ML-r2SCAN+rVV10 predicts that Si8H11PN4Se (P-1) has a CBM effective mass of 1.99 m_e.

ML-r2SCAN+rVV10 gives C16H15BrN2S2 (P-1) a CBM effective mass of 5.7 m_e.

ML-r2SCAN+U gives Ba2CoTaO6 (Cmme) a CBM effective mass of 4.2 m_e.

ML-DFT (r2SCAN) predicts that CeMg2H7 (P4_12_12) has a CBM effective mass of 19.0 m_e.

ML-r2SCAN+rVV10 predicts that C12H8CuIN4 (P-1) has a CBM effective mass of 5.2 m_e.

ML-r2SCAN+rVV10 predicts that BGGS (BaGa2GeS6) (P-1) has a CBM effective mass of 0.91 m_e.

ML-r2SCAN, without spin-orbit coupling, over all directions predicts that Mg2Al2Ge5O15 (R-3) has a CBM effective mass of 0.37 m_e.

ML-r2SCAN+rVV10 gives Ba2SiSe4 (P21/m) a CBM effective mass of 0.81 m_e.

ML-r2SCAN+U predicts that Ta8O15 (Pa-3) has a CBM effective mass of 5.0 m_e.

ML-DFT (r2SCAN) predicts that TlV3Pb5ClO16F (P-1) has a CBM effective mass of 6.0 m_e.

ML-r2SCAN+rVV10 gives CsK2SrCl5 (Cm) a CBM effective mass of 0.49 m_e.

ML-DFT (r2SCAN) gives Ca2GeS4 (Ama2) a CBM effective mass of 0.71 m_e.

ML-DFT (r2SCAN) predicts that AlHfVO6 (C2) has a CBM effective mass of 4.8 m_e.

ML-r2SCAN+U predicts that MgMoMn2O6 (P1) has a CBM effective mass of 2.43 m_e.

ML-r2SCAN+rVV10 predicts that Tl3TcBr7 (Cm) has a CBM effective mass of 5.2 m_e.

ML-r2SCAN+U gives K6NiF8 (P4/mmm) a CBM effective mass of 9.4 m_e.

ML-r2SCAN+rVV10 predicts that Mg3Be4Zn8Se6S9 (C2) has a CBM effective mass of 0.246 m_e.

ML-r2SCAN+rVV10 gives C5H11IN2OSe (P-1) a CBM effective mass of 4.3 m_e.

ML-r2SCAN+rVV10 predicts that As11H17N3O4S (P-1) has a CBM effective mass of 2.37 m_e.

ML-DFT (r2SCAN) gives KBe3B12H17 (C2) a CBM effective mass of 1.56 m_e.

ML-r2SCAN+rVV10, without spin-orbit coupling, over all directions predicts that Sc2SeS2 (Pnma) has a CBM effective mass of 0.75 m_e.

ML-r2SCAN+rVV10 gives ISeF3 (P2_12_12_1) a CBM effective mass of 1.61 m_e.

ML-r2SCAN+rVV10 gives CdAlGeAs3 (Cc) a CBM effective mass of 0.086 m_e.

ML-DFT (r2SCAN) predicts that SrThV2O8 (I-4m2) has a CBM effective mass of 1.28 m_e.

ML-DFT (r2SCAN) predicts that RbLuCr2O8 (C2/m) has a CBM effective mass of 2.06 m_e.

ML-DFT (r2SCAN) predicts that NaLi2RbF6 (R3) has a CBM effective mass of 10.5 m_e.

ML-r2SCAN+rVV10 predicts that La8Bi8Sb8I21Cl3 (P-1) has a CBM effective mass of 0.52 m_e.

ML-r2SCAN+rVV10 gives Fr3PaIn2Te6S (C222_1) a CBM effective mass of 9.7 m_e.

ML-DFT (r2SCAN) predicts that Ca2SnHg3Pd3F18 (P6_1) has a CBM effective mass of 3.0 m_e.

ML-r2SCAN+rVV10 gives Rb4Sc3BiS8 (R-3m) a CBM effective mass of 0.91 m_e.

ML-DFT (r2SCAN) gives Lu4PbO7 (Pmn21) a CBM effective mass of 0.69 m_e.

ML-r2SCAN+U predicts that FeAlV2O8 (P-1) has a CBM effective mass of 14.3 m_e.